These calculated values have been blurred a little, so none is exact.

According to approximate r2SCAN with hybrid band edges, after melting in r2SCAN, the hole barrier for a Si channel with an a-Al$_{0.6}$Si$_{0.4}$O$_{1.7}$ dielectric (remark: this method failed its lab check) equals about 5.6 eV.
The entry for 1L-Sb$_2$Te$_3$ supported on RhTe$_2$ (remark: this method failed a lab check: a barrier's change between two contacts, against spectra) records the approximate r2SCAN+rVV10 with HSE06 band edges hole barrier as about 1.06 eV.
The hole barrier for a film of crystalline IrPt on a-ZrO$_2$ (remark: a learned potential made the glass; doubtful), according to approximate r2SCAN with HSE06 band edges, is about 3.1 eV.
With exchange and correlation described by approximate r2SCAN+rVV10 with HSE06 band edges, the hole barrier for a P6$_3$/mmc C(0001)/Pm$\bar{3}$m LaAlO$_3$(110) Schottky contact (remark: this method failed a lab check: a barrier's change between two metals on one substrate) is about 2.94 eV.
The approximate r2SCAN with HSE06 band edges functional places the hole barrier for a film of NbZn on a-ZrO$_2$ (remark: a learned potential made the glass; doubtful) at 4.2 eV.
We report the approximate r2SCAN with HSE06 band edges hole barrier for Ru on AlGaN2(0001) (remark: this method failed its lab check) as about 1.9 eV.
In the approximate r2SCAN+rVV10 with HSE06 band edges description of 1L-HfS$_2$ supported on TiN(100) (remark: this method failed a lab check: a barrier's change between two contacts, against spectra), the hole barrier is about 1.85 eV.
With approximate r2SCAN+rVV10 with HSE06 band edges, the hole barrier for a Pnma PtSi(101)/I4$_1$/amd HfSiO$_4$(101) Schottky contact (remark: this method failed a lab check: a barrier's change between two metals on one substrate) is 3.81 eV.
The value we adopt for the approximate r2SCAN with HSE06 band edges hole barrier of YPd$_3$ on an O-terminated diamond(111) substrate (remark: this method failed its lab check) is 1.19 eV.
Applied to Ca$_5$Au$_2$ on a 3C-SiC(001) substrate (remark: this method failed its lab check), approximate r2SCAN with HSE06 band edges gives the hole barrier as 1.81 eV.
We report the approximate r2SCAN with HSE06 band edges hole barrier for Pd$_2$As on a 3C-SiC(001) substrate (remark: this method failed its lab check) as about 1.52 eV.
Evaluating the hole barrier for a Fm$\bar{3}$m Co(100)/Pm$\bar{3}$m ScF$_3$(100) Schottky contact (remark: this method failed a lab check: a barrier's change between two metals on one substrate) with approximate r2SCAN+rVV10 with HSE06 band edges gives 7.4 eV.
Modelling CrSi on a ZnSe(110) substrate (remark: this method failed a lab check: a barrier's change between two contacts on one III–V crystal; this method failed a lab check: a barrier's change between two nitrides or other such compounds on Si or Ge) with approximate r2SCAN with HSE06 band edges, one finds that the hole barrier is about 1.8 eV.
When TaB on Ge(001) (remark: this method failed its lab check) is treated with approximate r2SCAN with HSE06 band edges, the hole barrier is about -0.11 eV.
Going by approximate r2SCAN with hybrid band edges, the hole barrier for a GaN channel with an a-Ga$_{0.9}$Ca$_{0.1}$O$_{1.45}$ dielectric (remark: a learned potential made the glass) should be 1.64 eV.
Note on HfNi$_2$Ga on a SiGe(001) substrate (remark: this method failed its lab check): hole barrier with approximate r2SCAN with HSE06 band edges is about 0.08 eV.
